Machine-learning estimates, not calculations

compound; theory; remark; work of separation [J/m²]
I4/mmm VNi3(101) on Fm-3m Co2FeAl(111); ML-estimated r2SCAN+rVV10; -; 5.53
film of Nb (100) on Hf (101̄1); ML-estimated r2SCAN+rVV10; -; 4.08
film of Pt₂Si (112) on Ag₃Sn (100); ML-estimated r2SCAN+rVV10; -; 2.21
film of Ti₂GaC (0001) on CaF₂ (110); ML-estimated r2SCAN+rVV10; this method failed a lab check: work of separation; 0.98